Machine-learning estimates, not calculations

When As on Al's site next to interstitial N in wurtzite AlN (space group P63mc) is calculated with surrogate DFT-HSE06, the E_bind (neutral defects, energy released on pairing) is 2.24 eV.

We ran ML-predicted DFT-HSE06 on I on O's site next to interstitial F in β-Ga2O3 (space group C2/m) and found that its E_bind ((I_O–F_i)[+1] formed from I_O[+1] + F_i[0], energy released on pairing) is 0.8 eV.

We ran ML-estimated DFT-HSE06 on the (Be_Hf–Mg_Hf) defect complex in monoclinic hafnium oxide (space group P21/c, #14) and found that its E_bind (n-type limit, E_F = E_c, energy released on pairing) is -0.53 eV.

We ran ML-predicted DFT-HSE06 on interstitial F next to interstitial Si in diamond cubic Si (space group Fd-3m) and found that its E_bind (neutral defects, energy released on pairing) is 2.1 eV.

We ran ML-DFT-HSE06 on Mn on Ga's site next to Ta on Ga's site in wurtzite GaN (space group P63mc) and found that its E_bind ((Mn_Ga–Ta_Ga)[+2] formed from Mn_Ga[0] + Ta_Ga[+2], energy released on pairing) is 0.32 eV.

We ran surrogate DFT-HSE06 on Si on Zr's site next to interstitial Mn in monoclinic ZrO2 (space group P21/c) and found that its E_bind ((Si_Zr–Mn_i)[+4] formed from Si_Zr[0] + Mn_i[+4], energy released on pairing) is 1.45 eV.

When the (La_In–V_Zn) defect complex in IGZO (InGaZnO4) (space group P2/m, #10) (atomically ordered alloy) is calculated with ML-DFT-HSE06, the E_bind ((La_In–V_Zn)[-2] formed from La_In[0] + V_Zn[-2], energy released on pairing) is 0.22 eV.

When the (Ti_Si–O_i) defect complex in 3C-silicon carbide (space group F-43m, #216) is calculated with ML-DFT-HSE06, the E_bind ((Ti_Si–O_i)[+1] formed from Ti_Si[0] + O_i[+1], energy released on pairing) is 0.72 eV.